Ba₂B₄Se₁₃ in P2₁/c, H substituting for Se (H_{Se}), growth conditions most conducive to defect formation by ML-r2SCAN with HSE06 band edges (remark: further charges may be stable) -> formation energy (EF = Eg/2) 1.19 eV
YPO₄ in I4₁/amd, C substituting for O (C_{O}), growth conditions most conducive to defect formation by ML-r2SCAN with HSE06 band edges (remark: further charges may be stable) -> formation energy (EF = Eg/2) 4.42 eV
Al₂CS in I4̄2d, Cl substituting for S (Cl_{S}) by an ML model of the study of a defect (r2SCAN, against HSE06's band edges) (remark: further charges may be stable) -> defect formation energy (DFE) with EF at the center of the band gap, under defect-favoring growth conditions -0.08 eV
K2BeGeS4 in C2, S on Ge's site, in the growth that favours it most by ML-r2SCAN+rVV10 with HSE06 band edges (remark: further charges may be stable) -> formation energy (EF = Eg/2) 2.01 eV
LiBaScS₃ in Cmcm, H at an interstitial site (Hᵢ) by an ML model of the study of a defect (r2SCAN, against HSE06's band edges) (remark: further charges may be stable) -> defect formation energy (DFE) with EF at the center of the band gap, under defect-favoring growth conditions 1.18 eV
CaYCuTeO₂ in Cmcm, Ca vacancy (V_{Ca}), growth conditions most conducive to defect formation by ML-r2SCAN+rVV10 with HSE06 band edges (remark: further charges may be stable) -> formation energy (EF = Eg/2) -0.35 eV
BaV₂O₆ in Pbam, vanadium vacancy (Vac_{V}), growth conditions most conducive to defect formation by ML-r2SCAN with HSE06 band edges (remark: further charges may be stable) -> formation energy (EF = Eg/2) 5.07 eV
CdGeAs₂ in I4̄2d, Pm substituting for Cd (Pm_{Cd}), growth conditions most conducive to defect formation by ML-r2SCAN+rVV10 with HSE06 band edges (remark: further charges may be stable) -> formation energy (EF = Eg/2) 1.86 eV
K₂SnAs₂S₆ in P3̄, O substituting for S (O_{S}), growth conditions most conducive to defect formation by ML-r2SCAN with HSE06 band edges (remark: further charges may be stable) -> formation energy (EF = Eg/2) 0.60 eV
Sr₂SnSe₃ in C2/c, O substituting for Se (O_{Se}), growth conditions most conducive to defect formation by ML-r2SCAN+rVV10 with HSE06 band edges (remark: further charges may be stable) -> formation energy (EF = Eg/2) 1.18 eV
MgSiP₂ in P4₁2₁2, vanadium substituting for Si by an ML model of the study of a defect (r2SCAN, against HSE06's band edges) (remark: further charges may be stable) -> defect formation energy (DFE) with EF at the center of the band gap, under defect-favoring growth conditions 1.83 eV
MgAl₂SiP₄ in Pmn2₁, Ni substituting for Mg (Ni_{Mg}), growth conditions most conducive to defect formation by ML-r2SCAN with HSE06 band edges (remark: further charges may be stable) -> formation energy (EF = Eg/2) 1.11 eV
ThP2O7 in P21, interstitial Th, in the growth that favours it most by ML-r2SCAN with HSE06 band edges (remark: further charges may be stable) -> formation energy (EF = Eg/2) 4.21 eV
B₃As₂P in Cmc2₁, Li at an interstitial site (Liᵢ) by an ML model of the study of a defect (r2SCAN, against HSE06's band edges) (remark: further charges may be stable) -> defect formation energy (DFE) with EF at the center of the band gap, under defect-favoring growth conditions 2.22 eV
Al₄(P₂S₆)₃ in C2, O substituting for S (O_{S}), growth conditions most conducive to defect formation by ML-r2SCAN+rVV10 with HSE06 band edges (remark: further charges may be stable) -> formation energy (EF = Eg/2) 0.63 eV
Sr₂B₂O₅ in P1̄, H at an interstitial site (Hᵢ) by an ML model of the study of a defect (r2SCAN, against HSE06's band edges) (remark: further charges may be stable) -> defect formation energy (DFE) with EF at the center of the band gap, under defect-favoring growth conditions 1.36 eV